A machine-learned model estimated all of the following values to approximate the stated functional; they are not calculations or measurements. Some random noise has been added.

This section concerns a vacancy on the Ge sublattice next to substitutional W on the Si site in SiGe, whose neutral-pair binding energy (positive when the pair is more stable than its separate neutral parts) in ML-estimated HSE06 is 2.1 eV.
Next is the complex formed when the Pd_i defect joins the vacancy-centred As3V cluster in Si (Fd-3m), where ML-estimated HSE06 puts the interstitial binding energy (relative to the existing neutral cluster and a distant neutral interstitial, positive if bound) at 2.8 eV.
This section concerns the first-neighbour pair formed by one Y atom in place of a host Ge atom and Se on the Ge sublattice in germanium, whose association energy (energy released on pairing, with all species neutral) in ML-estimated HSE06 is 2.67 eV.
The entry for an interstitial Co atom attached to a single In4V defect in silicon records the ML-estimated HSE06 interstitial binding energy (relative to the existing neutral cluster and a distant neutral interstitial, positive if bound) as about 1.6 eV.
ML-estimated HSE06 | a defect pair in SiGe (F-43m) with Al on the Si sublattice next to substitutional S on the Ge site | binding energy (drop in energy from two distant neutral defects to one neutral pair) | 2.3 eV
We consider the nearest-neighbour configuration of the Na_i defect and a single N interstitial in Ge, for which the ML-estimated HSE06 neutral-state binding energy is about 1.8 eV.
Question: For the Ba_Ge substitutional defect adjacent to an extra O atom between lattice sites in SiGe, ordered as zinc blende (the real alloy is random), what is the binding energy (separated minus paired, all defects neutral) in ML-estimated HSE06? Answer: about 2.07 eV.
ML-estimated HSE06 predicts the pair stabilization energy (energy saved by combining two neutral defects into a neutral complex) for Fe at an interstitial site and a single Co atom replacing Si on neighbouring sites in SiGe, ordered as zinc blende (the real alloy is random) to be about 1.87 eV.
According to ML-estimated HSE06, the sequential binding energy (energy with which the preformed neutral cluster holds one further neutral interstitial) for the complex formed when interstitial B joins a vacant site bordered by four Se in substitutional positions in silicon equals about 2.67 eV.
Modelling the defect in Ge (Fd-3m) made by adding one F atom in an interstitial position to a vacancy whose nearest neighbours include one As with ML-estimated HSE06, one finds that the capture energy (drop in energy on adding one neutral interstitial to the neutral cluster) is 1.90 eV.
The table lists the ML-estimated HSE06 pair binding strength (energy by which the neutral pair lies below its separate neutral constituents) for SiGe, ordered as zinc blende (the real alloy is random) containing the C_Si substitutional defect and interstitial B as nearest neighbours as 2.66 eV.
Using ML-estimated HSE06, we find that the defect-pair binding energy for a defect pair in Ge (Fd-3m) with Bi at a site normally held by Ge next to Sn at a site normally held by Ge (remark: all defects neutral) is 0.31 eV.
Within ML-estimated HSE06, the pair binding energy (neutral charge states, negative if unbound) for interstitial Hf immediately neighbouring one Ag atom in place of a host Ge atom in SiGe, ordered as zinc blende (the real alloy is random) comes to about 1.9 eV.
Density functional theory with ML-estimated HSE06 puts the defect-pair binding energy for the 1NN complex of Zn at a site normally held by Si with Ge on the Si sublattice in Si (Fd-3m) (remark: all defects neutral) at 0.2 eV.
